Estimated by a model fitted to DFT

cubic BAs(111)A on hexagonal WSe2(0001) by surrogate r²SCAN+rVV10 => work of interfacial separation 0.4 J m⁻²
tetragonal BaTiO3(100) on tetragonal LaCuOSe(102) by surrogate r²SCAN+rVV10 => work of interfacial separation 1.5 J m⁻²
P6/mmm ZrB2(10-11) on Fd-3m LuIr2(111) by surrogate r²SCAN+rVV10 => work of interfacial separation 4.4 J m⁻²
tetragonal NbTe4(110) on cubic CdF2(110) by surrogate r²SCAN+rVV10 (remark: this method failed a lab check: work of separation) => work of interfacial separation 0.4 J m⁻²
hexagonal Ta2GaC(0001) on spinel ZnRh2O4(111) by surrogate r²SCAN+rVV10 (remark: this method failed a lab check: work of separation) => work of interfacial separation 3.9 J m⁻²
rhombohedral CsGeI3(11-20) on tetragonal Ba2SnO4(001) by surrogate r²SCAN+rVV10 => work of interfacial separation 0.2 J m⁻²
Fm-3m MgS(100) on P4/nmm WO3(001) by surrogate r²SCAN+rVV10 => work of interfacial separation 0.6 J m⁻²
trigonal Ti3O(0001) on hexagonal K3Sb(0001) by surrogate r²SCAN+rVV10 (remark: this method failed a lab check: work of separation) => work of interfacial separation 0.6 J m⁻²
tetragonal K2HgO2(110) on rhombohedral CsICl2(10-11) by surrogate r²SCAN+rVV10 => work of interfacial separation 0.3 J m⁻²
cubic TiIr3(110) on perovskite YScO3(100) by surrogate r²SCAN+rVV10 (remark: this method failed a lab check: work of separation) => work of interfacial separation 2.4 J m⁻²
L10 NbIr(100) on orthorhombic Mg2SiO4(101) by surrogate r²SCAN+rVV10 (remark: this method failed a lab check: work of separation) => work of interfacial separation 2.2 J m⁻²
Cmcm ScGe2(021) on Fm-3m BaF2(111) by surrogate r²SCAN+rVV10 (remark: this method failed a lab check: work of separation) => work of interfacial separation 0.5 J m⁻²
R-3m GeSb2Te4(0001) on R-3m Sb2Te3(0001) by surrogate r²SCAN+rVV10 => work of interfacial separation 0.3 J m⁻²
Pm-3m YMg(100) on I41/a SrMoO4(001) by surrogate r²SCAN+rVV10 (remark: this method failed a lab check: work of separation) => work of interfacial separation 3.2 J m⁻²
bcc W(110) on trigonal CaI2(0001) by surrogate r²SCAN+rVV10 (remark: this method failed a lab check: work of separation) => work of interfacial separation 0.3 J m⁻²
hexagonal Ru(10-10) on tetragonal FeNi(100) by surrogate r²SCAN+rVV10 => work of interfacial separation 4.8 J m⁻²
cubic HfW2(100) on hexagonal GaN(11-20) by surrogate r²SCAN+rVV10 (remark: this method failed a lab check: work of separation) => work of interfacial separation 3.7 J m⁻²
tetragonal Nb4N5(001) on tetragonal Ba2PbO4(001) by surrogate r²SCAN+rVV10 (remark: this method failed a lab check: work of separation) => work of interfacial separation 2.3 J m⁻²
tetragonal WB(001) on tetragonal Ti2N(110) by surrogate r²SCAN+rVV10 => work of interfacial separation 4.4 J m⁻²
hexagonal MnSb(10-10) on tetragonal PtS(101) by surrogate r²SCAN+rVV10 (remark: this method failed a lab check: work of separation) => work of interfacial separation 1.3 J m⁻²
orthorhombic BaTiO3(100) on rhombohedral Ba2NF(10-14) by surrogate r²SCAN+rVV10 => work of interfacial separation 3.1 J m⁻²
hexagonal AlB2(10-11) on orthorhombic Pd3S(111) by surrogate r²SCAN+rVV10 => work of interfacial separation 3 J m⁻²
P6/mmm LaGa2(10-12) on P63/mmc Os(0001) by surrogate r²SCAN+rVV10 => work of interfacial separation 3.3 J m⁻²
tetragonal TaMoN(001) on cubic TbNiSb(100) by surrogate r²SCAN+rVV10 (remark: this method failed a lab check: work of separation) => work of interfacial separation 1.9 J m⁻²
orthorhombic BaAg2(112) on orthorhombic Pt2Ge3(100) by surrogate r²SCAN+rVV10 => work of interfacial separation 2 J m⁻²
Ti-terminated Ti2AlN(0001) (211 MAX structure)–Ce(001) interface by surrogate r²SCAN+rVV10 (remark: this method has passed no lab check, and failed one on pairs that react) => work of separation (WoS) 2.9 J m⁻²
tetragonal TaTe4(100) on monoclinic TaSe3(10-2) by surrogate r²SCAN+rVV10 => work of interfacial separation 0.3 J m⁻²
Pm-3m TmAu(111) on C2/c SnNb2O6(001) by surrogate r²SCAN+rVV10 (remark: this method failed a lab check: work of separation) => work of interfacial separation 2.5 J m⁻²
ZrSi(111) (FeB structure)–Zr(0001) interface by surrogate r²SCAN+rVV10 (remark: this method has passed no lab check, and failed one on pairs that react) => work of separation (WoS) 3.4 J m⁻²
hexagonal Nb2GaC(10-10) on hexagonal WC(10-10) by surrogate r²SCAN+rVV10 => work of interfacial separation 2.9 J m⁻²
P63/mmc Ti2AlC(0001) on Pmc21 InGaN2(100) [wurtzite (11-20)] by surrogate r²SCAN+rVV10 (remark: this method failed a lab check: work of separation) => work of interfacial separation 4.2 J m⁻²
Fdd2 Y3Ge5(011) on Cmcm LaRh(010) by surrogate r²SCAN+rVV10 => work of interfacial separation 2.2 J m⁻²